Properties predicted by machine learning (not simulated directly):

ML-HSE06 predicts that a vacancy on the Se sublattice (VSe) in Cu2ZnGeS3Se in Cm (remark: further charges may be stable) has a (0/1−) defect level above the top of the valence band of 1.21 eV.
ML-r²SCAN predicts that Cu4HfO4 in Immm has an ε(0) of 12.2.
ML-r2SCAN with hybrid band edges gives amorphous Ca0.7Hf0.3O0.95N0.24 on GaN (remark: a learned potential made the glass; this method failed a lab check) a conduction-band offset ΔEc (barrier for electrons) of 1.10 eV.
ML-r²SCAN predicts that NaCaAlH6 in F-43m has a predicted electronic band gap of 3.05 eV.
ML-r²SCAN predicts that Sr6MnRu2O11 in Pm has a shear modulus of 59 GPa.
ML-HSE06 gives TiWN2 in P41 a high-frequency relative permittivity of 22.0.
ML-r2SCAN+rVV10 predicts that ZrTeS4 in C2/m has an E_form of -0.87 eV per atom.
ML-r2SCAN with HSE06's shift predicts that amorphous Al46Bi44Ti10 oxide (remark: a learned potential made the glass; this method failed a lab check) has a predicted Eg (Tauc) of 3.71 eV.
ML-r2SCAN+rVV10 with HSE06 band edges gives Fm-3m Ir(111) on Fm-3m SrSe(100) (remark: this method failed a lab check) a barrier height ΦBn of 1.06 eV.
ML-r²SCAN gives a neutral vacancy on the Hg sublattice (VHg) in HgAs2 in P-3m1 (under mercury-rich conditions) an E_f of 0.59 eV.
ML-r²SCAN predicts that non-crystalline Co38W51Si11 (remark: a learned potential made the glass; the modulus is about 15% above a fully relaxed glass's) has an elastic modulus (E) of 208 GPa.
an ML model of a dielectric-dependent hybrid with spin–orbit coupling gives the junction between Y0.5La0.5ScO3 and CaTiO3 on a (001) KTaO3 substrate (remark: this method failed a lab check) an electron barrier from La0.5Y0.5ScO3 into CaTiO3 of -2.52 eV.